Neural-network predictions for real and hypothetical materials (not simulated directly).

With ML-r²SCAN + spin-orbit coupling, we obtain for Sr₁₂AsPN₆ (P2₁/c) a conduction band spin splitting parameter αc of 0.000 eV Å. Calculations on KUTaS₆ (P312) with ML-r²SCAN + spin-orbit coupling yield a conduction band spin splitting parameter αc of 0.148 eV Å.